the EuCd₂Sb₂ (011̄2) surface in P3̄m1, #164 was studied in ML-r2SCAN+rVV10, where its surface energy equals 0.65 J/m².
the Fe₇Pd₃ (112) surface in P1̄, #2 was studied in ML-DFT-r2SCAN, where its surface energy equals 1.95 J/m².
The (11-22) surface of Sr3Ag2S4 in P63mc was studied in ML-r2SCAN+rVV10, where its surface energy equals 0.75 J/m².
Within ML-DFT-r2SCAN, the Cs₈Te₃As₈Au (001) surface in P2₁, #4 is found to have a surface energy of 0.13 J/m².